Estimates, from a fitted model

# ML-estimated Debye characteristic temperature [K]; ML-estimated volume per atom [Å³]
F3 Ni1 Tl1: 323 13.78
Ge1 In1 Sb1 Se1: 183 27.9
YSbS: 294 23.6
CeRhIn4.71Sn0.29: 224 23.2
P1 Rh1 Sb1: 419 18.09
NdAgTe: 200 26.5
O1 Sr2 Te1: 210 26.7
GaAs0.8Bi0.2: 289 24.2